ML estimates for real and hypothetical materials (not simulated directly)

Task: estimate the ML-r²SCAN result for spinel MnS4Sc2 (at 300 K).
Answer: anharmonic phonon linewidth as a percentage of phonon frequency (weighted by heat capacity) 1.28

Q: What does ML-r²SCAN give for Bi2BrErO4 (space group P4/mmm, #123) (at 300 K)?
A: The anharmonic phonon linewidth as a percentage of phonon frequency (weighted by heat capacity) is 2.57.

Task: estimate the ML-r2SCAN+rVV10 result for Ba3Se5Si (space group I4/mcm, #140) (at 300 K).
Answer: anharmonic phonon linewidth as a percentage of phonon frequency (weighted by heat capacity) 3.92

Task: estimate the ML-r²SCAN result for H4HgRb2 (space group Fddd, #70) (at 300 K).
Answer: anharmonic phonon linewidth as a percentage of phonon frequency (weighted by heat capacity) 7.90

Q: What does ML-r²SCAN give for Ba2CeO4 (space group Pbam, #55) (at 300 K)?
A: The anharmonic phonon linewidth as a percentage of phonon frequency (weighted by heat capacity) is 3.34.

Q: What does ML-r²SCAN give for Sr2GeO4 (space group P21/c) (at 300 K)?
A: The anharmonic phonon linewidth as a percentage of phonon frequency (weighted by heat capacity) is 3.40.

Q: What does ML-r²SCAN give for Al7Ga2Sc7Se24 (space group C2/m, #12) (at 300 K)?
A: The anharmonic phonon linewidth as a percentage of phonon frequency (weighted by heat capacity) is 1.56.

Task: estimate the ML-r2SCAN+rVV10 result for BaCaMnS3 (space group Pnma) (at 300 K).
Answer: anharmonic phonon linewidth as a percentage of phonon frequency (weighted by heat capacity) 1.96

Task: estimate the ML-r2SCAN+rVV10 result for Ca3CdK6S13Sn6 (space group R3, #146) (at 300 K).
Answer: anharmonic phonon linewidth as a percentage of phonon frequency (weighted by heat capacity) 4.61

Task: estimate the ML-r²SCAN result for AlN3SiSr (space group P2_1, #4) (at 300 K).
Answer: anharmonic phonon linewidth as a percentage of phonon frequency (weighted by heat capacity) 0.84

Task: estimate the ML-r²SCAN result for Eu8La7LuO24 (space group C2/m, #12) (at 300 K).
Answer: anharmonic phonon linewidth as a percentage of phonon frequency (weighted by heat capacity) 2.55

Task: estimate the ML-r2SCAN+rVV10 result for C2H5N4Cl (space group P2_1, #4) (at 300 K).
Answer: anharmonic phonon linewidth as a percentage of phonon frequency (weighted by heat capacity) 4.96

Task: estimate the ML-r²SCAN result for Co2LiNa4Se6Tb (space group I-4, #82) (at 300 K).
Answer: anharmonic phonon linewidth as a percentage of phonon frequency (weighted by heat capacity) 4.29

Q: What does ML-r²SCAN give for Ba3Se2O9 (space group R-3c) (at 300 K)?
A: The anharmonic phonon linewidth as a percentage of phonon frequency (weighted by heat capacity) is 4.12.

Task: estimate the ML-r²SCAN result for Ag2Ga2Mg3Se8Zn (space group I-4, #82) (at 300 K).
Answer: anharmonic phonon linewidth as a percentage of phonon frequency (weighted by heat capacity) 2.27

Task: estimate the ML-r²SCAN result for O6PbSi2Sn (space group Cmcm, #63) (at 300 K).
Answer: anharmonic phonon linewidth as a percentage of phonon frequency (weighted by heat capacity) 3.58

Task: estimate the ML-r²SCAN result for NaO7Sb2Sc (space group C2, #5) (at 300 K).
Answer: anharmonic phonon linewidth as a percentage of phonon frequency (weighted by heat capacity) 4.08

Task: estimate the ML-r²SCAN result for Mg2O8Th3 (space group C2/c, #15) (at 300 K).
Answer: anharmonic phonon linewidth as a percentage of phonon frequency (weighted by heat capacity) 3.71

Q: What does ML-r²SCAN give for BeIn2NaP3Ra (space group P1, #1) (at 300 K)?
A: The anharmonic phonon linewidth as a percentage of phonon frequency (weighted by heat capacity) is 2.48.

Q: What does ML-r²SCAN give for FeFS (space group P21/c) (at 300 K)?
A: The anharmonic phonon linewidth as a percentage of phonon frequency (weighted by heat capacity) is 3.12.

Task: estimate the ML-r2SCAN+rVV10 result for BaLa2PdPt2Te3 (space group Pm, #6) (at 300 K).
Answer: anharmonic phonon linewidth as a percentage of phonon frequency (weighted by heat capacity) 4.18

Task: estimate the ML-r²SCAN result for Mg3O13P4 (space group P-1, #2) (at 300 K).
Answer: anharmonic phonon linewidth as a percentage of phonon frequency (weighted by heat capacity) 2.10

Task: estimate the ML-r2SCAN+U result for TiPdSnO6 (space group P-31c) (at 300 K).
Answer: anharmonic phonon linewidth as a percentage of phonon frequency (weighted by heat capacity) 1.18

Q: What does ML-r²SCAN give for As2CuO7Sr (space group P2_1/c, #14) (at 300 K)?
A: The anharmonic phonon linewidth as a percentage of phonon frequency (weighted by heat capacity) is 2.21.

Task: estimate the ML-r2SCAN+rVV10 result for As4Mg3Zn3 (space group Cm, #8) (at 300 K).
Answer: anharmonic phonon linewidth as a percentage of phonon frequency (weighted by heat capacity) 4.57

Q: What does ML-r2SCAN+rVV10 give for K2MgMn2Se4 (space group C2/m) (at 300 K)?
A: The anharmonic phonon linewidth as a percentage of phonon frequency (weighted by heat capacity) is 4.75.

Q: What does ML-r²SCAN give for BaCaO2 (space group Pnma) (at 300 K)?
A: The anharmonic phonon linewidth as a percentage of phonon frequency (weighted by heat capacity) is 3.36.

Task: estimate the ML-r2SCAN+rVV10 result for Cu2GaInSe2Te2 (space group C2, #5) (at 300 K).
Answer: anharmonic phonon linewidth as a percentage of phonon frequency (weighted by heat capacity) 1.86

Task: estimate the ML-r²SCAN result for Ag3F8Na2Sc (space group I-4, #82) (at 300 K).
Answer: anharmonic phonon linewidth as a percentage of phonon frequency (weighted by heat capacity) 7.90

Task: estimate the ML-r²SCAN result for BiAl(BO3)2 (space group P2/m) (at 300 K).
Answer: anharmonic phonon linewidth as a percentage of phonon frequency (weighted by heat capacity) 1.61

Q: What does ML-r2SCAN+rVV10 give for Cu2HgS3SeSi (space group Cm, #8) (at 300 K)?
A: The anharmonic phonon linewidth as a percentage of phonon frequency (weighted by heat capacity) is 4.33.

Q: What does ML-r²SCAN give for F6H2Mg (space group C2/c, #15) (at 300 K)?
A: The anharmonic phonon linewidth as a percentage of phonon frequency (weighted by heat capacity) is 5.48.